Machine-learning estimates, not calculations

{"compound": "monoclinic ZrO2", "system": "Y on Zr's site next to a vacancy of Zr", "method": "estimated HSE06", "E_B (neutral) [eV]": 0.03}